Output of a DFT surrogate for real and hypothetical materials (not calculations)

Calculations on a crystalline MoAlC2 electrode on a-HfSiO4 with ML-r²SCAN (remark: a learned potential made the glass; this method failed a lab check) yield an effective work function (EWF) of 4.1 eV.
With ML-HSE06 on a learned potential's paths, we obtain for V_Cu migration in BaYCuSe3 (#63) (ion charge: 1, path: the easiest) an E_mig of 1.6 eV.
With ML-r2SCAN+rVV10, we obtain for Ba4S3 (Pm-3m) an estimated electronic band gap of 0.0 eV.
Calculations on Hg0.3125Mg0.6875Se0.9375Te0.0625/AlAs0.25Sb0.75 on GaSb(001) with ML-HSE06 + spin-orbit coupling (remark: this method failed a lab check) yield a ΔEv (first layer relative to the second layer) of -1.2 eV.
Calculations on K2Cu4Te2Se (C2/m) with ML-HSE06 yield an estimated electronic band gap of 0.9 eV.
Calculations on amorphous Ge24Se76 with ML-r2SCAN+rVV10 (remark: a learned potential made the glass) yield a formation energy per atom of -0.1 eV per atom.
Calculations on Ni on the Ge site (Ni_Ge) in K3Ge(OH)S3·H2O (#2) with ML-r2SCAN with HSE06 band edges (remark: further charges may be stable) yield an ε(0/1+) − Ev of 0.7 eV.
With ML-r2SCAN+rVV10, we obtain for P63/mmc LiO (11-20) on an I-42d AgAlSe2 (110) substrate, lattice match 2 (remark: this method failed a lab check) a work of separation of 1.1 J m-2.